# ML estimates (not first-principles results)

Compound & Space group & Method & Fraction of incident sunlight absorbed by an opaque specimen [%] \\
\hline
TiAu3 & P63/mmc & ML-DFT-r2SCAN & 44.0 \\